# Properties predicted by machine learning

BaInGa (P-6m2) | ML-DFT-r2SCAN | imaginary part of the dielectric constant at a wavelength of 633 nm 7.8
TiNbTe4 (P2/c) | ML-r²SCAN+rVV10 | imaginary part of the dielectric constant at a wavelength of 633 nm 8.7
VSnSbMo2PdRu (P4mm) | ML-DFT-r2SCAN | imaginary part of the dielectric constant at a wavelength of 633 nm 32.1
SmPdSb (Immm) | ML-r²SCAN+rVV10 | imaginary part of the dielectric constant at a wavelength of 633 nm 16.9
Sr8PdIn2 (Immm) | ML-DFT-r2SCAN | imaginary part of the dielectric constant at a wavelength of 633 nm 12.2
Cu4Te (I4/m) | ML-DFT-r2SCAN | imaginary part of the dielectric constant at a wavelength of 633 nm 20.0
CaZn10Ga2 (Fmmm) | ML-DFT-r2SCAN | imaginary part of the dielectric constant at a wavelength of 633 nm 35.9
Ru2NbGa (P63/mmc) | ML-DFT-r2SCAN | imaginary part of the dielectric constant at a wavelength of 633 nm 30.4
Nb5Zn (P-4m2) | ML-DFT-r2SCAN | imaginary part of the dielectric constant at a wavelength of 633 nm 26.9
Rh2FeSi (I4/mmm) | ML-DFT-r2SCAN | imaginary part of the dielectric constant at a wavelength of 633 nm 21.7
LaPd4P4 (I4/m) | ML-r²SCAN+rVV10 | imaginary part of the dielectric constant at a wavelength of 633 nm 15.6
La8ZnAg2 (C2/m) | ML-DFT-r2SCAN | imaginary part of the dielectric constant at a wavelength of 633 nm 22.3
TiGaPtZn (F-43m) | ML-DFT-r2SCAN | imaginary part of the dielectric constant at a wavelength of 633 nm 18.8
Y5MgGa4 (P4/mmm) | ML-DFT-r2SCAN | imaginary part of the dielectric constant at a wavelength of 633 nm 28.3
ZrVNi (R-3) | ML-DFT-r2SCAN | imaginary part of the dielectric constant at a wavelength of 633 nm 26.9
PtSnCuGa (P4mm) | ML-DFT-r2SCAN | imaginary part of the dielectric constant at a wavelength of 633 nm 20.4
Sb2S (Pmmn) | ML-DFT-r2SCAN | imaginary part of the dielectric constant at a wavelength of 633 nm 19.7
UFeSb2 (P4/nmm) | ML-DFT-r2SCAN | imaginary part of the dielectric constant at a wavelength of 633 nm 18.8
PdCu3Ga (C2/m) | ML-DFT-r2SCAN | imaginary part of the dielectric constant at a wavelength of 633 nm 11.9
SrPdSn (C2/m) | ML-DFT-r2SCAN | imaginary part of the dielectric constant at a wavelength of 633 nm 12.8
BaAg2GaSe4 (P21/m) | ML-DFT-r2SCAN | imaginary part of the dielectric constant at a wavelength of 633 nm 1.7
IrIn (R-3m) | ML-DFT-r2SCAN | imaginary part of the dielectric constant at a wavelength of 633 nm 20.3
ZrV5ZnOs5 (Cmmm) | ML-DFT-r2SCAN | imaginary part of the dielectric constant at a wavelength of 633 nm 37.9